Estimated by a model fitted to DFT

When a ZrSe₃(001)/CuGaS₂(110) junction is calculated with estimated r2SCAN+rVV10, the work of separation W_sep is 0.4 J/m^2.